Machine-learning estimates, not calculations

ditantalum silicide (211) (I4/mcm) deposited on boron carbide (010) (Cm) was studied in ML-predicted r²SCAN+rVV10 (remark: this method failed a lab check: work of separation), where its work of interfacial separation equals 4.8 J m-2. ScPt(110) (Pm-3m) deposited on NdCd(100) (Pm-3m) was studied in ML-predicted r²SCAN+rVV10, where its work of interfacial separation equals 2.3 J m-2. Fm-3m BaS(100) on P-3m1 SrZn2P2(10-11) was studied in ML-predicted r²SCAN+rVV10, where its work of interfacial separation equals 0.5 J m-2. Within ML-predicted r²SCAN+rVV10, V3Sn(110) (Pm-3n) deposited on titanium ditelluride (0001) (P-3m1) is found to have a work of interfacial separation of 2.4 J m-2. Nb2Se(100) (C2/m) deposited on ScRh3(110) (Pm-3m) was studied in ML-predicted r²SCAN+rVV10, where its work of interfacial separation equals 3.3 J m-2. TiAlN2(001) (P4/mmm) [rock salt (100)] deposited on germanium telluride (110) (Fm-3m) was studied in ML-predicted r²SCAN+rVV10 (remark: this method failed a lab check: work of separation), where its work of interfacial separation equals 1.4 J m-2. Within ML-predicted r²SCAN+rVV10, titanium disilicide (010) (Cmcm) deposited on chromium tetraboride (101) (Pnnm) is found to have a work of interfacial separation of 3.5 J m-2. Y2BiO2(001) (I4/mmm) deposited on vanadium nitride (100) (Fm-3m) was studied in ML-predicted r²SCAN+rVV10, where its work of interfacial separation equals 2 J m-2. Within ML-predicted r²SCAN+rVV10, niobium nitride (10-11) (P-6m2) deposited on calcium chloride (100) (Pnnm) (remark: this method failed a lab check: work of separation) is found to have a work of interfacial separation of 1 J m-2. titanium diboride (0001) (P6/mmm) deposited on iron monoboride (001) (Pnma) was studied in ML-predicted r²SCAN+rVV10, where its work of interfacial separation equals 5.6 J m-2. Within ML-predicted r²SCAN+rVV10, LaCu2(10-11) (P6/mmm) deposited on tantalum diboride (10-11) (P6/mmm) is found to have a work of interfacial separation of 2.6 J m-2. HoMg(100) (Pm-3m) deposited on ZrW2(110) (Fd-3m) was studied in ML-predicted r²SCAN+rVV10, where its work of interfacial separation equals 3.6 J m-2.